Machine-learning estimates, not calculations

ML-estimated r2SCAN+rVV10 run on rhombohedral Bi3Se4 (0001) covered by cubic LaPt2 (110) finished: ideal work of separation = 1.8 J/m²
ML-estimated r2SCAN+rVV10 run on Fm-3m Th(100) on C2/m Y2Si2O7(110) (remark: this method failed a lab check: work of separation) finished: ideal work of separation = 1.12 J/m²